Output of a DFT surrogate for real and hypothetical materials

ML-r2SCAN run on Ca2PdAu3Sn4 (P-4m2) finished: smallest intraband plasma frequency = 4.7 eV
ML-r2SCAN run on CaMnCoP2 (I-4m2) finished: smallest intraband plasma frequency = 2.5 eV
ML-r2SCAN run on V3GeN2 (P63/mmc) finished: smallest intraband plasma frequency = 2.3 eV
ML-r2SCAN run on Zr2Nb3In3 (Immm) finished: smallest intraband plasma frequency = 2.2 eV
ML-r2SCAN run on Ta9Al4Ga9Sn2 (Pmma) finished: smallest intraband plasma frequency = 1.8 eV
ML-r2SCAN run on BaLa3Mg4Ge (Immm) finished: smallest intraband plasma frequency = 1.8 eV
ML-r2SCAN run on MoRu6In5 (Cmmm) finished: smallest intraband plasma frequency = 2.9 eV
ML-r2SCAN run on La2Ni6B (R-3m) finished: smallest intraband plasma frequency = 2.5 eV
ML-r2SCAN run on Ca3Ni2As7 (Pmmn) finished: smallest intraband plasma frequency = 1.3 eV
ML-r2SCAN run on Cr2Ni5Rh (Immm) finished: smallest intraband plasma frequency = 4.1 eV
ML-r2SCAN run on CoMgSi (P21/m) finished: smallest intraband plasma frequency = 2.8 eV
ML-r2SCAN run on Sc6AsP2O3 (C2/m) finished: smallest intraband plasma frequency = 2.3 eV
ML-r²SCAN+rVV10 run on BaYMnSe3 (Cmcm) finished: smallest intraband plasma frequency = 1.2 eV
ML-r2SCAN run on V4Ru5Mg (P4/mmm) finished: smallest intraband plasma frequency = 1.4 eV
ML-r2SCAN run on LaGa5 (Immm) finished: smallest intraband plasma frequency = 4.2 eV
ML-r2SCAN run on BeFe3Cu5Au4 (P4/mmm) finished: smallest intraband plasma frequency = 4.1 eV
ML-r2SCAN run on BaMgSi (P4/nmm) finished: smallest intraband plasma frequency = 0.7 eV
ML-r2SCAN run on Ti2NiPtCu2Al2 (P42/mmc) finished: smallest intraband plasma frequency = 2.8 eV
ML-r2SCAN run on LaRh6Zn (P4/mmm) finished: smallest intraband plasma frequency = 3.6 eV
ML-r2SCAN run on Cu5Co5Ag2 (P4/m) finished: smallest intraband plasma frequency = 5.3 eV
ML-r2SCAN run on HfZr2Ni4As4 (Pm) finished: smallest intraband plasma frequency = 0.8 eV
ML-r2SCAN run on CaPt9Al2 (P4/mmm) finished: smallest intraband plasma frequency = 3.6 eV
ML-r2SCAN run on NbPdPt6 (P4/mmm) finished: smallest intraband plasma frequency = 4.0 eV
ML-r2SCAN run on Sr3AgZn (P21/m) finished: smallest intraband plasma frequency = 2.2 eV
ML-r2SCAN run on CaSc2Ag (C2/m) finished: smallest intraband plasma frequency = 1.6 eV
ML-r²SCAN+rVV10 run on Y4SbN2P (P2/m) finished: smallest intraband plasma frequency = 1.2 eV
ML-r2SCAN run on Y2GeFe2 (Immm) finished: smallest intraband plasma frequency = 1.5 eV
ML-r2SCAN run on La12SnGe5 (Immm) finished: smallest intraband plasma frequency = 1.2 eV
ML-r2SCAN run on Ta2Ni3Au2 (Cmmm) finished: smallest intraband plasma frequency = 2.5 eV
ML-r2SCAN run on TiMo2SiC2 (P63/mmc) finished: smallest intraband plasma frequency = 3.5 eV
ML-r2SCAN run on La4FeGe8 (Pmm2) finished: smallest intraband plasma frequency = 1.0 eV
ML-r2SCAN run on LaMgSi2 (Pnma) finished: smallest intraband plasma frequency = 1.9 eV